# A fitted model's guesses (not first-principles results)

With ML-r²SCAN, we obtain for Y4Sc2IrRh2 intermetallic (P-6m2, No. 187) an ωp of 2.44 eV.